LaGdAgF7 in P-1
functional: ML-r2SCAN0
electronic permittivity: 2.39

La5MgSc3Al2 in Pmma
functional: ML-DFT (r2SCAN)
shear modulus: 24.0 GPa

Sn2HfF8 in P-1
functional: ML-r2SCAN+U+rVV10
bulk modulus: 28.6 GPa

YRuIn2 in Imm2
functional: ML-DFT (r2SCAN)
mean linear thermal expansion at 300 K: 12.1 ppm/K

PtGa2 deposited on AlN (0001)
functional: ML-r2SCAN with HSE06 band edges
remark: this method failed a lab check
electron barrier: 2.83 eV

In0.25Al0.6875Ga0.0625N/Al0.375Ga0.625N heterojunction, (0001) orientation, at the in-plane lattice constant of GaN
functional: ML-HSE06 + SOC
remark: this method failed a lab check
electron barrier from the first layer into the second: 0.40 eV

(110)-oriented InAl surface in Pm-3m
functional: ML-DFT (PBEsol)
surface energy: 0.56 J/m2

Ra7Sn6O21 in R-3m
functional: ML-r2SCAN+rVV10
formation energy: -2.28 eV/atom

ZnHgTi2O6 in P42/nmc
functional: ML-DFT (r2SCAN)
predicted band gap: 1.99 eV

93SiO2·7BaO glass
functional: ML-r2SCAN+rVV10
remark: a learned potential made the glass
Young's modulus: 63 GPa

a-Hf0.8P0.2O1.3/InAs insulator-semiconductor interface
functional: ML-r2SCAN with hybrid band edges
remark: a learned potential made the glass; this method failed a lab check
electron barrier: 3.25 eV

monolayer MoTe2/IrO2 (110) interface
functional: ML-r2SCAN+rVV10
unrelaxed work of separation: 0.55 J/m²

VMnGaC in P-3m1
functional: ML-DFT (r2SCAN)
bulk modulus: 170 GPa

amorphous Si64Ta20Sc16 oxide
functional: ML-DFT (r2SCAN)
remark: a learned potential made the glass
predicted gap with tail states: 4.05 eV

PbTi0.25Ge0.75O3/SrGeO3 on NaTa0.75Nb0.25O3(001)
functional: an ML model of a dielectric-dependent hybrid + SOC
remark: this method failed a lab check
hole barrier from the first layer into the second: 0.91 eV

Gd3Y4AlO12 in Pnma, O vacancy hopping, ion charge: -2, path: the easiest
functional: ML-HSE06 on a learned potential's paths
migration barrier: 0.50 eV

bcc W, dilute Al dopant
functional: ML-DFT (r2SCAN)
heat of solution from its element: 0.02 eV

Al5Fe5Co12Ni18 in I4mm, (101) surface
functional: ML-DFT (PBEsol)
surface energy: 2.63 J/m2

(10-10)-oriented Ru2Ga3 surface in P63/mmc
functional: ML-DFT (r2SCAN)
adsorption energy of O by r2SCAN: 0.23 eV

(10-1)-oriented Th2NBr3 surface in C2/m
functional: ML-r2SCAN+D4
work function: 3.15 eV

Zr6Ga10CoSi in P-62m
functional: ML-DFT (r2SCAN)
shear modulus: 76 GPa

V6WAl in Pm-3
functional: ML-DFT (r2SCAN)
shear modulus: 69 GPa

LaYCu2O4 in Imma
functional: ML-hybrid DFT (HSE06)
predicted band gap: 3.53 eV

Ag3In deposited on AlGaN2 (000-1)
functional: ML-r2SCAN with HSE06 band edges
remark: this method failed a lab check
electron barrier: 3.03 eV